These calculated values have been blurred a little, so none is exact

Crystal & Symmetry & System & Functional & Remark & Result \\
\hline
germanium (Ge) & - & Se–vacancy pair moving on the Ge sublattice, doubly negative & approximate HSE06 hybrid DFT & - & 3D migration barrier 1.49 eV \\
zinc-blende ZnS & F-43m & vacancy of S next to a vacancy of S & approximate HSE06 hybrid DFT & - & charge-state transition level (4+/2+) referenced to the VBM 0.78 eV \\
ferroelectric orthorhombic hafnium dioxide & - & Al incorporated on the Hf sublattice neighboring N incorporated on the O sublattice & approximate HSE06 hybrid DFT & - & charge-state transition level (-/2-) referenced to the VBM 2.23 eV \\
4H-carborundum & - & C antisite on the Si site neighboring Cl incorporated on the C sublattice & approximate HSE06 hybrid DFT & C_Si–Cl_C can rearrange into a lower defect & E_bind (C(Si)⁰ + Cl(C)⁺ -> (C(Si)–Cl(C))⁺, positive = bound) 2.85 eV \\